{"compound": "CdSeO4·H2O", "space_group": "P21/c", "method": "ML-DFT-r2SCAN", "mean linear thermal expansion at 300 K [ppm/K]": 13.6}